Surrogate-model predictions

alpha-quartz silica, $\mathrm{Ag_{Si}}$–$\mathrm{K_{i}}$
functional: ML-estimated HSE06
binding energy E$_{b}$ ($\mathrm{Ag_{Si}}$′′ + $\mathrm{K_{i}}^{•}$ -> ($\mathrm{Ag_{Si}}$-$\mathrm{K_{i}}$)′, positive if bound): 2.94 eV

rutile GeO2 (space group P42/mnm), Cu on Ge's site next to Zn on Ge's site
functional: estimated HSE06
binding energy E$_{b}$ (neutral defects, positive if bound): 0.94 eV

zinc-blende indium phosphide (space group No. 216), $\mathrm{Mo_{In}}$–$\mathrm{Va_{P}}$
functional: ML-HSE06
binding energy E$_{b}$ ($\mathrm{Mo_{In}}^{•}$ + $\mathrm{Va_{P}}^{•}$ -> ($\mathrm{Mo_{In}}$-$\mathrm{Va_{P}}$)$^{••}$, positive if bound): 0.54 eV

α-alumina (space group No. 167), $\mathrm{Be_{Al}}$–$\mathrm{K_{Al}}$
functional: estimated HSE06
binding energy E$_{b}$ ($\mathrm{Be_{Al}}$′ + $\mathrm{K_{Al}}$′ -> ($\mathrm{Be_{Al}}$-$\mathrm{K_{Al}}$)′′, positive if bound): 0.76 eV

A-type lanthanum oxide, $\mathrm{S_{O}}$–$\mathrm{Sb_{La}}$
functional: surrogate HSE06
binding energy E$_{b}$ ($\mathrm{S_{O}}^{×}$ + $\mathrm{Sb_{La}}^{••}$ -> ($\mathrm{S_{O}}$-$\mathrm{Sb_{La}}$)$^{••}$, positive if bound): 1.18 eV

BN (space group F-43m), As on N's site next to C on N's site
functional: ML-HSE06
binding energy E$_{b}$ (neutral defects, positive if bound): 0.78 eV

tetragonal SrTiO3 (space group I4/mcm), Be on Ti's site next to Be on Ti's site
functional: ML-predicted HSE06
binding energy E$_{b}$ ($\mathrm{Be_{Ti}}$′′ + $\mathrm{Be_{Ti}}^{×}$ -> ($\mathrm{Be_{Ti}}$-$\mathrm{Be_{Ti}}$)′′, positive if bound): 0.52 eV

diamond cubic silicon, $\mathrm{As_{Si}}$–$\mathrm{Cl_{Si}}$
functional: ML-HSE06
binding energy E$_{b}$ (neutral defects, positive if bound): 1.52 eV

4H-SiC (space group P63mc), Be on C's site next to Sc on Si's site
functional: ML-estimated HSE06
binding energy E$_{b}$ ($\mathrm{Be_{C}}$′′ + $\mathrm{Sc_{Si}}$′ -> ($\mathrm{Be_{C}}$-$\mathrm{Sc_{Si}}$)′′′, positive if bound): -1.51 eV

hafnium oxide (space group No. 29), $\mathrm{F_{O}}$–$\mathrm{Li_{Hf}}$
functional: surrogate HSE06
binding energy E$_{b}$ (neutral defects, positive if bound): 5.4 eV

zinc-blende gallium arsenide, $\mathrm{Si_{As}}$–$\mathrm{Li_{i}}$
functional: ML-predicted HSE06
binding energy E$_{b}$ (neutral defects, positive if bound): 1.72 eV

IGZO (space group No. 10), $\mathrm{Nb_{In}}$–$\mathrm{Sb_{Zn}}$, ordered alloy
functional: ML-HSE06
binding energy E$_{b}$ ($\mathrm{Nb_{In}}^{••}$ + $\mathrm{Sb_{Zn}}^{•}$ + e⁻ -> ($\mathrm{Nb_{In}}$-$\mathrm{Sb_{Zn}}$)$^{••}$, positive if bound): -0.31 eV